* amorphous Ge13Te78Se9: ML-r²SCAN+rVV10 (remark: a learned potential made the glass) density 5.43 g/cm³